Learned estimates of DFT results for real and hypothetical materials (not first-principles results):

Q: What does ML-r2SCAN+U+rVV10 give for rhombohedral YBr3 [R-3] (at 300 K)?
A: The lattice contribution to the thermal conductivity is 0.91 W/m-K.

Q: What does ML-r2SCAN meta-GGA give for monoclinic K2Cd2TeO6 [C2/m] (at 300 K)?
A: The lattice contribution to the thermal conductivity is 3.55 W/m-K.

Task: estimate the ML-r2SCAN+rVV10 result for monoclinic HgS2F2 [Cm] (at 300 K).
Answer: lattice contribution to the thermal conductivity 0.78 W/m-K

Task: estimate the ML-r2SCAN meta-GGA result for tetragonal CuGa2Al2Sb3Te2 [I-4m2] (at 300 K).
Answer: lattice contribution to the thermal conductivity 13.1 W/m-K

Task: estimate the ML-r2SCAN meta-GGA result for Ca2LaNbO6 [Cmc21] (at 300 K).
Answer: lattice contribution to the thermal conductivity 1.59 W/m-K

Task: estimate the ML-r2SCAN meta-GGA result for Zn2SiGeN4 [C2/m] (at 300 K).
Answer: lattice contribution to the thermal conductivity 46 W/m-K

Task: estimate the ML-r2SCAN meta-GGA result for hexagonal Ca5(PO4)3Cl [P63/m] (at 300 K).
Answer: lattice contribution to the thermal conductivity 1.37 W/m-K

Task: estimate the ML-r2SCAN meta-GGA result for triclinic Mg3VGeHO8 [P-1] (at 300 K).
Answer: lattice contribution to the thermal conductivity 6.8 W/m-K